Calculated results with some random noise added

With approximate HSE06, we obtain for As on Si's site next to Cl on C's site in 4H-SiC an association energy for As_Si(+1) + Cl_C(-1) → As_Si–Cl_C(0) of 1.74 eV.